# Neural-network predictions for possibly hypothetical materials (not calculations)

| Compound | Space group | System | Theory | Remark | Result |
|---|---|---|---|---|---|
| amorphous Al0.74B0.23Ca0.03O1.48 | - | - | ML-r2SCAN with HSE06's shift | a learned potential made the glass; this method failed a lab check | estimated optical band gap E_g from the Tauc plot 6.03 eV |
| NaLaMoO5 | #12 | (101)-oriented surface | ML-r2SCAN meta-GGA | - | VBM depth below vacuum 6.41 eV |
| CdSe(110) [F-43m] grown on GaO2H(100) [Pnma] | - | - | ML-r2SCAN+rVV10 with HSE06 band edges | - | band offset VBM(film) − VBM(substrate) 2.70 eV |
| corundum-type Co4Nb2O9 | - | - | ML-evGW0 | - | estimated energy band gap 2.60 eV |
| amorphous Ge0.52Ta0.22La0.19Al0.07O1.98 | - | - | an ML model of a learned potential | - | mass density 5.00 g/cm³ |
| R-3m RbSmSe2(10-14) on Cmc21 Ge2N2O(010) | - | - | ML-r2SCAN+rVV10 | this method failed a lab check | ideal work of separation 1.15 J/m² |
| Ga2S3 | Cc | V on Ga's site | ML-r2SCAN+rVV10 with HSE06 band edges | further charges may be stable | charge-state transition level (1-/0) referenced to the VBM 2.24 eV |
| RbDyO2(0001) [R-3m] grown on Li2CN2(101) [I4/mmm] | - | - | ML-r2SCAN+rVV10 with HSE06 band edges | 4f levels left out | band offset VBM(film) − VBM(substrate) 3.30 eV |
| amorphous La0.71Mg0.22Hf0.07O1.43 | - | - | ML-r2SCAN+rVV10 | a learned potential made the glass | elastic modulus 87 GPa |
| In0.4375Ga0.5625As/GaAs0.375Sb0.625 on InP(110) | - | - | ML-HSE06 + spin-orbit coupling | this method failed a lab check | band offset VBM(first layer) − VBM(second layer) -0.51 eV |
| amorphous S0.61Si0.23As0.16 | - | - | ML-r2SCAN+D3 | a learned potential made the glass | estimated energy gap excluding band tails 2.63 eV |
| AlAs1−xPx (x = 0.5625)–ZnTe heterointerface on a (001) AlAs0.875P0.125 substrate | - | - | ML-HSE06 + spin-orbit coupling | this method failed a lab check | band offset VBM(first layer) − VBM(second layer) -1.03 eV |
| Bi2SeS2 | #160 | Pb replacing Bi, at the defect's most favorable μ limit | ML-r2SCAN+rVV10 with HSE06 band edges | further charges may be stable | energy of defect formation with the Fermi level at the gap centre 0.32 eV |
| Ba6SnSbN2 | #187 | (10-10)-oriented surface | ML-r2SCAN meta-GGA | - | WF 2.48 eV |
| ThMg11 | #141 | - | ML-r2SCAN meta-GGA | - | estimated energy band gap 0.00 eV |
| LaScO3–NaSbO3 heterointerface on a (001) Ba0.5Pb0.5TiO3 substrate | - | - | an ML model of a dielectric-dependent hybrid + spin-orbit coupling | this method failed a lab check | band offset CBM(second layer) − CBM(first layer) -3.90 eV |